Surrogate-model predictions for materials that may not exist (not calculations):

Formula, Space group, Functional, ΔE(VB1–VB2) [eV]
Ge8SrCa3W4O24, P-1, ML-r2SCAN, 0.11
monoclinic Ra2O3, P21/c, ML-r2SCAN, 0.00
triclinic Yb2Lu2Sn3O12, P-1, ML-r2SCAN, 0.00
triclinic C10H26Cl2ZnN6O8, P-1, ML-r²SCAN+rVV10, 0.03